# Neural-network predictions for real and hypothetical materials (not first-principles results)

| formula | space group | system | theory | remark | E(+/0) - E_VBM [eV] |
|---|---|---|---|---|---|
| Zn3CdSe4 | Pmn21 | Se on Zn's site | ML-r2SCAN+rVV10 with HSE06 band edges | further charges may be stable | 0.49 |